Surrogate-model predictions

Sn(100) (I4₁/amd)/ZrN(100) (Fm-3m) interface / ML-estimated r²SCAN+rVV10 / work of separation: 1.4 J/m²
Pd₄Se(110) (P-42₁c)/Ti₅Al₂C₃(0001) (R-3m) interface / ML-estimated r²SCAN+rVV10 / work of separation: 5.1 J/m²